| crystal | symmetry | case | method | remark | result |
|---|---|---|---|---|---|
| Ru₃SiO₈ | P31m | Si–Ru antisite pair, charge: 0 | ML-r2SCAN | - | defect formation energy E_form of a closely spaced antisite pair 1.6 eV |
| Au(001)/rock salt-structured NaCl(001) | - | - | ML-r2SCAN+rVV10 | this method failed a lab check | work of separation 0.4 J/m^2 |
| non-crystalline Fe-Nb-Hf (14 at.% Nb and 13 at.% Hf, balance Fe) | - | - | ML-r2SCAN | a learned potential made the glass; the modulus is about 15% above a fully relaxed glass's | Young's modulus 129 GPa |
| Rb₂PdS₂ (rubidium palladium sulfide) | Immm | (0 0 1)-oriented surface, from the bulk band edges | ML-HSE06 | - | IP 2.5 eV |
| Mn3PdSi | Fm-3m | (331) surface | ML-r2SCAN | - | WF 4.1 eV |
| orthorhombic SrZnO₂(001)/tetragonal Ba₂ZrS₄(110) | - | - | ML-r2SCAN+rVV10 | this method failed a lab check | work of separation 1.2 J/m^2 |
| BaSr3Ta2Cd3P6O27 | C2/m | - | ML-HSE06 | - | electronic dielectric constant 3.0 |
| SrB₄ (strontium boride) | P4/mbm | - | ML-r2SCAN, from the Fermi surface | - | average plasma frequency 2.2 eV |